{"compound": "Pd (001) on a Ti-terminated Ti₂AlN (0001) substrate", "method": "ML-r2SCAN+rVV10", "remark": "this method failed a lab check", "W_sep [J/m^2]": 5.92}
{"compound": "Ce(001) on Ta2C(01−12) (anti-CdI2 structure)", "method": "ML-r2SCAN+rVV10", "remark": "this method failed a lab check", "W_sep [J/m^2]": 3.30}